Machine-learning estimates (not simulated directly).

With ML-r2SCAN, we obtain for the tantalum–titanium anti-site defect pair in TaTi (Fd3̄m, #227) (charge: 0) a formation energy of a pair of neighbouring anti-site defects of 0.04 eV. Calculations on the europium–palladium anti-site defect pair in EuPdP (P6₃/mmc, #194) (charge: 0) with ML-r2SCAN yield a formation energy of a pair of neighbouring anti-site defects of 4.62 eV.